ML estimates for materials that may not exist (not first-principles results):

We ran ML-r2SCAN on Mg solute in Cu at 650 K and found that its free energy of solute segregation to grain boundaries is -0.46 eV.
When Cl solute in Au at 700 K is calculated with ML-r2SCAN, the free energy of solute segregation to grain boundaries is -0.52 eV.
We ran ML-r2SCAN on I solute in Mo at 500 K and found that its free energy of solute segregation to grain boundaries is -1.76 eV.
When B in Ru at 700 K is calculated with ML-r2SCAN, the free energy of solute segregation to grain boundaries is -1.63 eV.
We ran ML-r2SCAN on Rh in Ru at 700 K and found that its free energy of solute segregation to grain boundaries is -0.18 eV.
We ran ML-r2SCAN on B solute in hcp Co at 600 K and found that its free energy of solute segregation to grain boundaries is -1.31 eV.
We ran ML-r2SCAN on H in Ag at 450 K and found that its free energy of solute segregation to grain boundaries is -0.01 eV.
When Zr in Ta at 550 K is calculated with ML-r2SCAN, the free energy of solute segregation to grain boundaries is -0.54 eV.
We ran ML-r2SCAN on Al solute in Au at 400 K and found that its free energy of solute segregation to grain boundaries is -0.28 eV.
When Sn in Ta at 850 K is calculated with ML-r2SCAN, the free energy of solute segregation to grain boundaries is -0.43 eV.
We ran ML-r2SCAN on Ge solute in Cu at 800 K and found that its free energy of solute segregation to grain boundaries is -0.38 eV.
When Na solute in Ti at 900 K is calculated with ML-r2SCAN, the free energy of solute segregation to grain boundaries is -0.25 eV.
We ran ML-r2SCAN on Zr in Ti at 800 K and found that its free energy of solute segregation to grain boundaries is -0.16 eV.
We ran ML-r2SCAN on Mg solute in hcp Co at 500 K and found that its free energy of solute segregation to grain boundaries is -0.47 eV.
We ran ML-r2SCAN on Tl solute in Ti at 750 K and found that its free energy of solute segregation to grain boundaries is -0.33 eV.
When Sc solute in Al at 800 K is calculated with ML-r2SCAN, the free energy of solute segregation to grain boundaries is -0.36 eV.
We ran ML-r2SCAN on Mn in Cu at 500 K and found that its free energy of solute segregation to grain boundaries is -0.24 eV.
We ran ML-r2SCAN on Na in Pd at 600 K and found that its free energy of solute segregation to grain boundaries is -0.24 eV.
We ran ML-r2SCAN on C solute in Al at 800 K and found that its free energy of solute segregation to grain boundaries is -0.45 eV.
When Sn solute in Ag at 750 K is calculated with ML-r2SCAN, the free energy of solute segregation to grain boundaries is -0.13 eV.
We ran ML-r2SCAN on Se solute in Mo at 700 K and found that its free energy of solute segregation to grain boundaries is -1.45 eV.
We ran ML-r2SCAN on S in Ni at 400 K and found that its free energy of solute segregation to grain boundaries is -1.29 eV.
When Sc solute in Ru at 500 K is calculated with ML-r2SCAN, the free energy of solute segregation to grain boundaries is -0.58 eV.
We ran ML-r2SCAN on La solute in hcp Co at 450 K and found that its free energy of solute segregation to grain boundaries is -1.81 eV.